Estimated by a model fitted to DFT

{"formula": "hafnium oxide", "sg": "Pca2₁", "case": "C interstitial adjacent to a F interstitial", "xc": "estimated HSE06", "remark": "shallow levels aren't counted", "E(3+/1+) - E_VBM [eV]": 3.28}
{"formula": "monoclinic gallium oxide", "case": "In-on-Ga substitution adjacent to a Cu interstitial", "xc": "estimated HSE06", "pair binding energy ((In_Ga-Cuᵢ)•• formed from In_Ga× + Cuᵢ••, > 0 is attractive) [eV]": -0.03}
{"formula": "4H-silicon carbide", "case": "Pt-on-C substitution adjacent to an O interstitial", "xc": "ML-HSE06", "remark": "shallow levels aren't counted", "E(1+/0) - E_VBM [eV]": 1.44}
{"formula": "wurtzite beryllium oxide", "case": "Ga-on-Be substitution adjacent to a W-on-Be substitution", "xc": "ML-HSE06", "pair binding energy ((Ga_Be-W_Be)′′′′′ formed from Ga_Be′′′ + W_Be′′, > 0 is attractive) [eV]": -0.36}
{"formula": "zinc-blende gallium arsenide", "sg": "F-43m", "case": "Al-on-Ga substitution adjacent to a W-on-Ga substitution", "xc": "estimated HSE06", "pair binding energy ((Al_Ga-W_Ga)•• formed from Al_Ga× + W_Ga••, > 0 is attractive) [eV]": -0.03}
{"formula": "wurtzite aluminum nitride", "case": "Lu-on-Al substitution adjacent to an Y-on-Al substitution", "xc": "ML-HSE06", "remark": "shallow levels aren't counted", "E_CBM - E(1+/0) [eV]": 5.39}
{"formula": "cubic yttrium oxide", "case": "Ge-on-Y substitution adjacent to a Nb-on-Y substitution", "xc": "surrogate HSE06", "remark": "shallow levels aren't counted", "E(1+/0) - E_VBM [eV]": 3.79}
{"formula": "zircon (ZrSiO₄)", "case": "K-on-Si substitution adjacent to a Cr interstitial", "xc": "ML-predicted HSE06", "remark": "shallow levels aren't counted", "E(3+/2+) - E_VBM [eV]": 0.37}
{"formula": "zinc-blende cadmium telluride", "case": "migration of the Ge interstitial, q = 0", "xc": "ML-predicted r2SCAN", "migration barrier [eV]": 0.56}
{"formula": "hexagonal La2O3", "sg": "P-3m1", "case": "P on O's site next to interstitial Li", "xc": "estimated HSE06", "remark": "shallow levels aren't counted", "E(6+/4+) - E_VBM [eV]": 2.07}
{"formula": "Cu2O", "sg": "Pn-3m", "case": "C on O's site next to Y on Cu's site", "xc": "estimated HSE06", "pair binding energy (p-type limit, E_F = E_v, > 0 is attractive) [eV]": 0.69}
{"formula": "wurtzite ZnO", "sg": "P63mc", "case": "Ge on Zn's site next to a vacancy of O", "xc": "estimated HSE06", "remark": "shallow levels aren't counted", "E(4+/2+) - E_VBM [eV]": 0.45}